Estimated by a model fitted to DFT

tetragonal BiOBr(001) covered by bcc Cs(100) | surrogate r2SCAN+rVV10 (remark: this method failed a lab check: work of separation) | work of separation 0.71 J/m²